# ML estimates for possibly hypothetical materials (not calculations)

When NiAuAg2 (No. 1) is calculated with ML-r2SCAN meta-GGA, the unscreened plasma energy of free electrons is 5.18 eV. We ran ML-r2SCAN meta-GGA on Y4ZrIr (No. 123) and found that its unscreened plasma energy of free electrons is 2.96 eV. We ran ML-r2SCAN meta-GGA on Al2VPd (P4/mmm) and found that its unscreened plasma energy of free electrons is 2.96 eV. We ran ML-r2SCAN meta-GGA on Ba2Pd4Ge3Bi (No. 115) and found that its unscreened plasma energy of free electrons is 4.09 eV. When Sc14In6SO3 (Cm) is calculated with ML-r2SCAN meta-GGA, the unscreened plasma energy of free electrons is 1.47 eV. When Nb6VMn (No. 69) is calculated with ML-r2SCAN meta-GGA, the unscreened plasma energy of free electrons is 5.28 eV. We ran ML-r2SCAN meta-GGA on Sr2CdSn9 (P4/mmm) and found that its unscreened plasma energy of free electrons is 4.46 eV. When HfRh5Zn4 (P4/mmm) is calculated with ML-r2SCAN meta-GGA, the unscreened plasma energy of free electrons is 4.98 eV. We ran ML-r2SCAN meta-GGA on La12TiCo6 (No. 8) and found that its unscreened plasma energy of free electrons is 1.91 eV. We ran ML-r2SCAN meta-GGA on Ni3Ga2Te2 (R-3m) and found that its unscreened plasma energy of free electrons is 3.71 eV. We ran ML-r2SCAN meta-GGA on YCo2B2 (No. 139) and found that its unscreened plasma energy of free electrons is 4.37 eV. We ran ML-r2SCAN meta-GGA on Zr3Mn2Cu (No. 123) and found that its unscreened plasma energy of free electrons is 4.60 eV. We ran ML-r2SCAN meta-GGA on Fe7Al12 (No. 139) and found that its unscreened plasma energy of free electrons is 2.45 eV. We ran ML-r2SCAN meta-GGA on Ba4YMn5Sn (No. 1) and found that its unscreened plasma energy of free electrons is 1.08 eV. We ran ML-r2SCAN+rVV10 on Ba2YS3 (C2/m) and found that its unscreened plasma energy of free electrons is 3.45 eV. When LiAuTe (No. 216) is calculated with ML-r2SCAN meta-GGA, the unscreened plasma energy of free electrons is 1.90 eV. When Th2ScAu3Ge4 (No. 115) is calculated with ML-r2SCAN meta-GGA, the unscreened plasma energy of free electrons is 2.24 eV. We ran ML-r2SCAN meta-GGA on Mg3Ag4Cu2 (C2/m) and found that its unscreened plasma energy of free electrons is 7.88 eV. When Ta5Al3C (No. 193) is calculated with ML-r2SCAN meta-GGA, the unscreened plasma energy of free electrons is 2.88 eV. When YAgGe2 (No. 123) is calculated with ML-r2SCAN meta-GGA, the unscreened plasma energy of free electrons is 6.37 eV. When SrMg2ZnAl (I-4m2) is calculated with ML-r2SCAN meta-GGA, the unscreened plasma energy of free electrons is 5.46 eV. When Ba10Ga10Si2B3Ir10 (No. 12) is calculated with ML-r2SCAN meta-GGA, the unscreened plasma energy of free electrons is 2.00 eV. When MgPd2PtB (No. 123) is calculated with ML-r2SCAN meta-GGA, the unscreened plasma energy of free electrons is 4.65 eV. When Ba2Ta2InGa4Ni9 (No. 115) is calculated with ML-r2SCAN meta-GGA, the unscreened plasma energy of free electrons is 3.08 eV.